ML estimates for real and hypothetical materials.

ML-r2SCAN with HSE06 band edges predicts that Zn vacancy in ZnAl4P4S (P3m1) (remark: further charges may be stable) has a (1-/0) defect level above the top of the valence band of 0.6 eV.

ML-r2SCAN+rVV10 with HSE06 band edges predicts that a Li-on-Cd substitution in Cd2SeTe2Zn (Cmc2_1) (remark: further charges may be stable) has a (1-/0) defect level above the top of the valence band of 0.1 eV.

ML-r2SCAN with HSE06 band edges gives Ir on Cu's site in CuIrSbS3 (P212121) (remark: further charges may be stable) a (1-/0) defect level above the top of the valence band of 0.9 eV.

ML-r2SCAN with HSE06 band edges gives O on P's site in ZnZrAsP (Cc) (remark: further charges may be stable) a (1-/0) defect level above the top of the valence band of 0.9 eV.

ML-HSE06 predicts that a Ga-on-Ge substitution in Cu2GeS4Zn (Pmn2_1) (remark: further charges may be stable) has a (1-/0) defect level above the top of the valence band of 0.1 eV.

ML-DD-RSH-CAM predicts that a missing Se atom in Mg2O2SSeSr2 (P3m1) (remark: further charges may be stable) has a (1-/0) defect level above the top of the valence band of 4.5 eV.

ML-r2SCAN+rVV10 with HSE06 band edges gives a Si-on-P substitution in AgP15 (P-1) (remark: further charges may be stable) a (1-/0) defect level above the top of the valence band of 0.7 eV.

ML-DD-RSH-CAM predicts that Ti on Nb's site in Li3NbO4 (I-43m) (remark: further charges may be stable) has a (1-/0) defect level above the top of the valence band of 2.2 eV.

ML-HSE06 predicts that interstitial H in YCuO2 (R-3m) (remark: further charges may be stable) has a (1-/0) defect level above the top of the valence band of 2.2 eV.

ML-DD-RSH-CAM gives a missing O atom in O54SnZr26 (R-3m) (remark: further charges may be stable) a (1-/0) defect level above the top of the valence band of 5.2 eV.

ML-HSE06 gives an Al-on-Sn substitution in O16Sn7Zr (P1) (remark: further charges may be stable) a (1-/0) defect level above the top of the valence band of 0.8 eV.

ML-DD-RSH-CAM predicts that K on Ba's site in Ba2InNbO6 (Fm-3m) (remark: further charges may be stable) has a (1-/0) defect level above the top of the valence band of 1.3 eV.

ML-r2SCAN with HSE06 band edges predicts that a N-on-O substitution in CdMgO2 (Cm) (remark: further charges may be stable) has a (1-/0) defect level above the top of the valence band of 2.1 eV.

ML-r2SCAN with HSE06 band edges gives a Li-on-Ca substitution in Ba2CaO6Te (Fm-3m) (remark: further charges may be stable) a (1-/0) defect level above the top of the valence band of 0.9 eV.

ML-r2SCAN with HSE06 band edges gives a missing Zn atom in O4SiZn2 (P4_122) (remark: further charges may be stable) a (1-/0) defect level above the top of the valence band of 1.1 eV.

ML-HSE06 gives a Ca antisite on the Y site in CaLi3N4SiY (C2/m) (remark: further charges may be stable) a (1-/0) defect level above the top of the valence band of 0.3 eV.

ML-DD-RSH-CAM predicts that a Co-on-Zn substitution in wurtzite-kesterite Cu2S4SiZn (remark: further charges may be stable) has a (1-/0) defect level above the top of the valence band of 2.9 eV.

ML-r2SCAN with HSE06 band edges gives a Nb-on-La substitution in LaO4Ta (P2/c) (remark: further charges may be stable) a (1-/0) defect level above the top of the valence band of 4.8 eV.

ML-HSE06 predicts that a N-on-O substitution in O4Sr2Ti (P2_1/c) (remark: further charges may be stable) has a (1-/0) defect level above the top of the valence band of 2.6 eV.

ML-HSE06 gives a Te antisite on the K site in Al3Hg6KPo8Te4Tl2 (P-1) (remark: further charges may be stable) a (1-/0) defect level above the top of the valence band of 0.6 eV.

ML-r2SCAN with HSE06 band edges predicts that a Li-on-La substitution in Ca2LaN4Ta (Pmn2_1) (remark: further charges may be stable) has a (1-/0) defect level above the top of the valence band of 0.6 eV.

ML-r2SCAN with HSE06 band edges predicts that a K-on-Ba substitution in BaO8P2Zn2 (P2_1/c) (remark: further charges may be stable) has a (1-/0) defect level above the top of the valence band of 1.6 eV.

ML-r2SCAN+rVV10 with HSE06 band edges predicts that Mg on Ga's site in Ga2GeTe (I-42d) (remark: further charges may be stable) has a (1-/0) defect level above the top of the valence band of 0.1 eV.

ML-HSE06 predicts that Zr on La's site in Ca4LaO(BO3)3 (Cm) (remark: further charges may be stable) has a (1-/0) defect level above the top of the valence band of 5.7 eV.